Estimated by a model fitted to DFT

The Nb_Hf-Ta_Hf complex in ferroelectric orthorhombic HfO2 was studied in ML-HSE06 (remark: shallow levels aren't counted), where its E(+2/+1) − E_VBM equals 3.69 eV.